Crystal; Space group; Case; Method; Remark; Result
ZnAlAsSe; #160; Zn vacancy (VZn), in the growth that favours it most; ML-r²SCAN with HSE06 band edges; further charges may be stable; formation energy with Fermi level in mid gap 1.3 eV
Zn2SnO4; #74; O-site S (SO), in the growth that favours it most; ML-r²SCAN with HSE06 band edges; further charges may be stable; formation energy with Fermi level in mid gap 1.5 eV
Ba2Bi(CO3)2F3; #60; F vacancy (VF), in the growth that favours it most; ML-r²SCAN with HSE06 band edges; further charges may be stable; formation energy with Fermi level in mid gap 0.5 eV
Sr2BN2F; #62; N-site O (ON), in the growth that favours it most; ML-r²SCAN with HSE06 band edges; further charges may be stable; formation energy with Fermi level in mid gap 0.2 eV
BaSrMgWO6; #216; native O interstitial (O_i), in the growth that favours it most; ML-r²SCAN with HSE06 band edges; further charges may be stable; formation energy with Fermi level in mid gap 2.9 eV
KSr2BiTi4O12; Pmm2; interstitial Ag; an ML model of the study of a defect (r²SCAN, against HSE06's band edges); further charges may be stable; defect's formation energy in mid-gap, under the growth that favours it 4.0 eV
Be2Ge2AsP3; C2; Al on Ge's site, in the growth that favours it most; ML-r²SCAN with HSE06 band edges; further charges may be stable; formation energy with Fermi level in mid gap 0.1 eV
Sr3AlP3; #64; Sr-site La (LaSr), in the growth that favours it most; ML-r²SCAN+rVV10 with HSE06 band edges; further charges may be stable; formation energy with Fermi level in mid gap 0.0 eV
BaGeS3; #14; Ge-on-Ba antisite defect (GeBa), in the growth that favours it most; ML-r²SCAN+rVV10 with HSE06 band edges; further charges may be stable; formation energy with Fermi level in mid gap 0.9 eV
RaY2Si2Te3Se5; #14; Y-on-Se antisite defect (YSe), in the growth that favours it most; ML-r²SCAN+rVV10 with HSE06 band edges; further charges may be stable; formation energy with Fermi level in mid gap 3.5 eV
K2Rh3S4; Fmmm; interstitial K, in the growth that favours it most; ML-r²SCAN+rVV10 with HSE06 band edges; further charges may be stable; formation energy with Fermi level in mid gap 1.9 eV
CaHfGe2O7; C2; Hf vacancy, in the growth that favours it most; ML-r²SCAN with HSE06 band edges; further charges may be stable; formation energy with Fermi level in mid gap 5.4 eV
Cd3BeS4; #121; Cd-on-S antisite defect (CdS), in the growth that favours it most; ML-r²SCAN with HSE06 band edges; further charges may be stable; formation energy with Fermi level in mid gap 1.7 eV
Ag3Cu3P2S8; #1; Fe in an interstitial position (Fe_i); an ML model of the study of a defect (r²SCAN, against HSE06's band edges); further charges may be stable; defect's formation energy in mid-gap, under the growth that favours it 2.6 eV
YHo7S12; No. 59; lead at the holmium position; an ML model of the study of a defect (r²SCAN, against HSE06's band edges); further charges may be stable; defect's formation energy in mid-gap, under the growth that favours it 0.6 eV
CaLaAgSe3; #11; La vacancy (VLa), in the growth that favours it most; ML-r²SCAN+rVV10 with HSE06 band edges; further charges may be stable; formation energy with Fermi level in mid gap 1.8 eV
Ba3HSi5B7O24; #1; B-on-Ba antisite defect (BBa), in the growth that favours it most; ML-r²SCAN with HSE06 band edges; further charges may be stable; formation energy with Fermi level in mid gap 3.9 eV
AgCd2GaSe4; #121; Se-site As (AsSe), in the growth that favours it most; ML-r²SCAN+rVV10 with HSE06 band edges; further charges may be stable; formation energy with Fermi level in mid gap 1.2 eV
SnMo2O8; C2/c; Sc on Mo's site, in the growth that favours it most; ML-r²SCAN with HSE06 band edges; further charges may be stable; formation energy with Fermi level in mid gap 5.0 eV
Ba15CaO4F24; #8; O vacancy (VO), in the growth that favours it most; ML-r²SCAN with HSE06 band edges; further charges may be stable; formation energy with Fermi level in mid gap -0.6 eV
SiSeS; #14; Si-site B (BSi); an ML model of the study of a defect (r²SCAN+rVV10, against HSE06's band edges); further charges may be stable; defect's formation energy in mid-gap, under the growth that favours it 0.6 eV
Li3TaO4; #15; Ta-site Rh (RhTa), in the growth that favours it most; ML-r²SCAN with HSE06 band edges; further charges may be stable; formation energy with Fermi level in mid gap 0.4 eV
CdSO4; #31; native S interstitial (S_i), in the growth that favours it most; ML-r²SCAN with HSE06 band edges; further charges may be stable; formation energy with Fermi level in mid gap 3.7 eV
HfZrSi2O8; #119; Si-site Al (AlSi); an ML model of the study of a defect (r²SCAN, against HSE06's band edges); further charges may be stable; defect's formation energy in mid-gap, under the growth that favours it -0.2 eV
Be2GeP4; #62; P-site Rh (RhP), in the growth that favours it most; ML-r²SCAN with HSE06 band edges; further charges may be stable; formation energy with Fermi level in mid gap 2.5 eV
GaSiO3; #15; O-site Cl (ClO); an ML model of the study of a defect (r²SCAN, against HSE06's band edges); further charges may be stable; defect's formation energy in mid-gap, under the growth that favours it 1.9 eV
Ca2BeS6O21; P21/c; interstitial S, in the growth that favours it most; ML-r²SCAN with HSE06 band edges; further charges may be stable; formation energy with Fermi level in mid gap 3.9 eV
Ag2CdSiTeS3; #8; Ag-site Sr (SrAg); an ML model of the study of a defect (r²SCAN, against HSE06's band edges); further charges may be stable; defect's formation energy in mid-gap, under the growth that favours it 1.4 eV
polar orthorhombic ZrO2; -; Zr-site Hg (HgZr); an ML model of the study of a defect (r²SCAN, against HSE06's band edges); further charges may be stable; defect's formation energy in mid-gap, under the growth that favours it 1.6 eV
AgMgAlTe3; #113; Mg-on-Ag antisite defect (MgAg), in the growth that favours it most; ML-r²SCAN+rVV10 with HSE06 band edges; further charges may be stable; formation energy with Fermi level in mid gap 0.4 eV
CaMgF4; #58; Mg-site Hf (HfMg), in the growth that favours it most; ML-r²SCAN with HSE06 band edges; further charges may be stable; formation energy with Fermi level in mid gap -2.1 eV
AgAlS2; I-42d; O on S's site; an ML model of the study of a defect (r²SCAN+rVV10, against HSE06's band edges); further charges may be stable; defect's formation energy in mid-gap, under the growth that favours it 1.3 eV